ThTi2F12 [C2/m] | ML-DFT (r2SCAN) | estimated VBM–CBM gap 4.6 eV
SrV2(P2O7)2 [P-1] | ML-r²SCAN+U | modulus of rigidity (G) 46 GPa
amorphous Ge22Zn10Se68 | ML-r²SCAN+rVV10 (remark: a learned potential made the glass) | density ρ 4.3 g cm⁻³
tetragonal silver tetrafluoroaurate (112) covered by hexagonal strontium(0001) | ML-r²SCAN+rVV10 with HSE06 band edges (remark: this method failed a lab check) | n-type barrier height 0.7 eV
Mn<sub>7</sub>FrO<sub>12</sub>F<sub>4</sub> [Imma] | ML-DFT (r2SCAN) | m<sub>h</sub>* 5 m₀
ZnAuNbTi (013) surface [Pmmm] | ML-DFT (r2SCAN) | electron work function 4.2 eV
KNa2IO2 [R3m] | ML-DFT (r2SCAN) | orientation-averaged linear expansion coefficient α(300 K) 30 ppm/°C
Rh<sub>2</sub>S<sub>3</sub> [R-3c] | ML-hybrid DFT (HSE06) | estimated VBM–CBM gap 1.3 eV